Estimated by a model fitted to DFT

P63/mcm Hf5Si3(10-10) on P-4m2 Si3Ge(112) [diamond structure (110)] was studied in surrogate r2SCAN+rVV10 (remark: this method failed a lab check: work of separation), where its ideal work of separation equals 3.54 J/m^2.
the SrHg (110) (Pm-3m)/MgB2 (10-11) (P6/mmm) interface was studied in surrogate r2SCAN+rVV10, where its ideal work of separation equals 1.57 J/m^2.
the ZrRu (100) (Pm-3m)/RbF (100) (Fm-3m) interface was studied in surrogate r2SCAN+rVV10 (remark: this method failed a lab check: work of separation), where its ideal work of separation equals 0.61 J/m^2.
the PdGa (110) (P2_13)/Cu3TaTe4 (110) (P-43m) interface was studied in surrogate r2SCAN+rVV10 (remark: this method failed a lab check: work of separation), where its ideal work of separation equals 1.24 J/m^2.
the ScF3 (110) (Pm-3m)/ScAlN2 (110) (Pmc2_1) [wurtzite (10-10)] interface was studied in surrogate r2SCAN+rVV10, where its ideal work of separation equals 1.49 J/m^2.
Within surrogate r2SCAN+rVV10, the LaPb3 (110) (Pm-3m)/K2PtS2 (001) (Immm) interface (remark: this method failed a lab check: work of separation) is found to have an ideal work of separation of 0.6 J/m^2.
P4/mbm Mo3B2(110) on Fm-3m ThSe(100) was studied in surrogate r2SCAN+rVV10, where its ideal work of separation equals 3.01 J/m^2.
Within surrogate r2SCAN+rVV10, the Co2FeAl (111) (Fm-3m)/KDyS2 (0001) (R-3m) interface (remark: this method failed a lab check: work of separation) is found to have an ideal work of separation of 0.72 J/m^2.
Within surrogate r2SCAN+rVV10, Ga(010) on Mg-ended MgB2(0001) (aluminium diboride structure) (remark: this method has passed no lab check, and failed one on pairs that react) is found to have an ideal work of separation of 2.09 J/m^2.
Pm-3m HoTl(110) on Pnma BaCO3(101) was studied in surrogate r2SCAN+rVV10 (remark: this method failed a lab check: work of separation), where its ideal work of separation equals 0.88 J/m^2.
the LaPb3 (111) (Pm-3m)/HfO2 (100) (Pca2_1) interface was studied in surrogate r2SCAN+rVV10 (remark: this method failed a lab check: work of separation), where its ideal work of separation equals 0.86 J/m^2.
R-3c LaCuO3(01-12) on R3m KBrO3(11-20) was studied in surrogate r2SCAN+rVV10 (remark: this method failed a lab check: work of separation), where its ideal work of separation equals 1.05 J/m^2.